Machine-learning estimates, not calculations

[surrogate HSE06 hybrid DFT] monoclinic HfO₂, Nᵢ-Feᵢ pair: binding energy of the complex ((Feᵢ-Nᵢ)⁺⁴ from Feᵢ⁺² + Nᵢ⁺², energy cost of separating the pair) = -0.35 eV
[ML-HSE06 hybrid DFT] theta-Al2O3 [C2/m], Ge on Al's site next to a vacancy of O (remark: shallow levels aren't counted): charge-state transition level (+1/+3) referenced to the VBM = 1.99 eV